Approximate values: calculated results with some random noise added.

Our approximate r2SCAN+rVV10 with HSE06 band edges estimate of the conduction offset (film less substrate) for I4/mcm BaTe2(112) on P-4m2 HgCdTe2(001) [zincblende (100)] is about 1.27 eV.
The approximate r2SCAN+rVV10 with HSE06 band edges prediction for the conduction offset (film less substrate) of the GeS(100) (Pnma)/BeO(10-10) (P6₃mc) interface is about -3.77 eV.
Note that the approximate r2SCAN+rVV10 with HSE06 band edges conduction offset (film less substrate) for I-42d SiO2(101) on R-3c TeO3(10-11) is 3.78 eV.
Using approximate r2SCAN+rVV10 with HSE06 band edges, we find that the conduction offset (film less substrate) for Pa-3 PtP2(100) on Pnma CaZrO3(010) is -0.40 eV.
The approximate r2SCAN+rVV10 with HSE06 band edges functional places the conduction offset (film less substrate) for the CuBr(110) (F-43m)/MoSe₂(0001) (P6₃/mmc) interface at about 1.20 eV.
System: the CaSnO₃(001) (Pnma)/AlAs(110) (F-43m) interface; functional: approximate r2SCAN+rVV10 with HSE06 band edges; conduction offset (film less substrate): about -0.92 eV.
Going by approximate r2SCAN+rVV10 with HSE06 band edges, the conduction offset (film less substrate) for the PtO₂(010) (Pnnm)/GdAlO₃(001) (Pnma) interface (remark: 4f levels left out) should be -3.01 eV.
Modelling the TlF(100) (Pbcm)/Bi₂MoO₆(120) (Pca2₁) interface with approximate r2SCAN+rVV10 with HSE06 band edges, one finds that the conduction offset (film less substrate) is 1.51 eV.
With the approximate r2SCAN+rVV10 with HSE06 band edges functional, the conduction offset (film less substrate) for Fd-3m Si(111) on P-3m1 La2O3(0001) works out to -0.86 eV.
With the approximate r2SCAN+rVV10 with HSE06 band edges functional, the conduction offset (film less substrate) for the AlGaAs₂(100) (P-4m2) [zincblende (110)]/HfO₂(110) (Pca2₁) interface works out to -0.7 eV.
Within the approximate r2SCAN+rVV10 with HSE06 band edges approximation, the conduction offset (film less substrate) for Fm-3m Mg2Si(111) on Fm-3m PbSe(111) takes the value 1.33 eV.
Question: For Pbam PbZrO3(001) on C2/m Al2O3(100), what is the conduction offset (film less substrate) in approximate r2SCAN+rVV10 with HSE06 band edges? Answer: -2.05 eV.
The table lists the approximate r2SCAN+rVV10 with HSE06 band edges conduction offset (film less substrate) for the BaTiO₃(110) (P4mm)/HfS₃(001) (P2₁/m) interface as 1.28 eV.
What does approximate r2SCAN+rVV10 with HSE06 band edges give for the conduction offset (film less substrate) of P42/nmc ZrO2(001) on I4/mmm CaO2(001)? about -1.20 eV.
Note that the approximate r2SCAN+rVV10 with HSE06 band edges conduction offset (film less substrate) for the BaAgP(10-10) (P6₃/mmc)/CdTe(100) (F-43m) interface is 0.32 eV.
Approximate r2SCAN+rVV10 with HSE06 band edges | the Ca₂SiO₄(100) (Pnma)/SiO₂(100) (P4₁2₁2) interface | conduction offset (film less substrate) | -0.58 eV
